Surrogate-model predictions for real and hypothetical materials

We ran ML-r2SCAN+rVV10 on a neutral Sc vacancy in Sc3Ca4 in I-43d (in the scandium-rich limit) and found that its formation enthalpy is 1.17 eV.

We ran an ML model of the study of adsorption in HSE06 (starting from r2SCAN's structures) on the TiNiB4 (100) surface in Cmce and found that its E_ads(H) from HSE06 is -1.07 eV.

When SiN0.493 glass (2.279 g/cc) is calculated with ML-r2SCAN+rVV10 (remark: a learned potential made the glass), the modulus of elasticity in tension is 132 GPa.

We ran ML-DFT (r2SCAN) on RbTa2Sb4PO16 in P-1 and found that its hole eff. mass is 4.3 mₑ.

We ran ML-r2SCAN with HSE06 band edges on P substituting for C in SiC in R3m (under the most favorable growth conditions for the defect) (remark: further charges may be stable) and found that its defect formation enthalpy with the Fermi energy at midgap is 1.27 eV.

When hafnium zirconium tantalum oxide glass (Hf0.59Zr0.31Ta0.1O2.05) is calculated with ML-r2SCAN with HSE06's shift (remark: a learned potential made the glass; this method failed a lab check), the predicted optical gap E_opt from Tauc extrapolation is 5.05 eV.

We ran ML-r2SCAN+rVV10 on Pnma Sr2Ge(001) on P6322 Ni3N(10-11) (remark: this method failed a lab check) and found that its W_sep is 2.52 J/m2.

We ran ML-DD-RSH-CAM on an O vacancy in KAsTeO6 in P312 (remark: further charges may be stable) and found that its transition level ε(+/0) measured from the VBM is 4.10 eV.